ML estimates for known or invented materials (not calculations).

ML-r²SCAN with HSE06 band edges run on FeAs on ZnO(000-1) (remark: this method failed a lab check) finished: electron barrier = 0.21 eV
ML-r²SCAN+rVV10 with HSE06 band edges run on rhombohedral Ga3PO7(11-20) covered by hexagonal Ta5N6(0001) (remark: this method failed a lab check) finished: electron barrier = 1.09 eV
ML-r2SCAN meta-GGA run on amorphous Hf52La31Al17 oxide (remark: a learned potential made the glass) finished: static dielectric constant = 19.5
ML-r2SCAN meta-GGA run on Tl4Cu2SbAsS8 [P1] finished: electronic permittivity by r2SCAN = 9.4